According to ML-HSE06, the Vac_Te defect in monoclinic ZrCs2Te3 in P21/m, #11 (remark: further charges may be stable) has a charge-state transition level (+1/0) referenced to the VBM of 1.1 eV.
According to ML-r²SCAN with HSE06 band edges, the Sb_Li defect in rhombohedral LiSbF6 in R-3, #148 (remark: further charges may be stable) has a charge-state transition level (+1/0) referenced to the VBM of 5.0 eV.
According to ML-r²SCAN with HSE06 band edges, the S_O defect in trirutile ZnSb2O6 (remark: further charges may be stable) has a charge-state transition level (+1/0) referenced to the VBM of 1.1 eV.
According to ML-HSE06, the In_Cd defect in rhombohedral Cd4MgS5 in R3m, #160 (remark: further charges may be stable) has a charge-state transition level (+1/0) referenced to the VBM of 2.4 eV.
At the ML-HSE06 level, F on S's site in Rb2AgNbS4 in Fddd (remark: further charges may be stable) shows a charge-state transition level (+1/0) referenced to the VBM of 1.9 eV.
At the ML-r²SCAN with HSE06 band edges level, Ba on Zr's site in BaZr6O13 in P-1 (remark: further charges may be stable) shows a charge-state transition level (+1/0) referenced to the VBM of 1.1 eV.
According to ML-HSE06, Sr on Ca's site in Ca3HfZr2N6 in C2/m (remark: further charges may be stable) has a charge-state transition level (+1/0) referenced to the VBM of 0.0 eV.
At the ML-r²SCAN with HSE06 band edges level, the N_O defect in NASICON-type RbSn2P3O12 (remark: further charges may be stable) shows a charge-state transition level (+1/0) referenced to the VBM of 1.4 eV.
At the ML-HSE06 level, N on Gd's site in Gd7AlN8 in Cm (remark: further charges may be stable) shows a charge-state transition level (+1/0) referenced to the VBM of 0.8 eV.
At the ML-r²SCAN+rVV10 with HSE06 band edges level, the Sb_Al defect in hexagonal AlSb in P63mc, #186 (remark: further charges may be stable) shows a charge-state transition level (+1/0) referenced to the VBM of 0.7 eV.
According to ML-r²SCAN with HSE06 band edges, the O_i defect in monoclinic Y2GeO5 in P21/c, #14 (remark: further charges may be stable) has a charge-state transition level (+1/0) referenced to the VBM of 1.1 eV.
According to ML-HSE06, Cl on O's site in Li2Pt(IO3)6 in P3 (remark: further charges may be stable) has a charge-state transition level (+1/0) referenced to the VBM of 2.4 eV.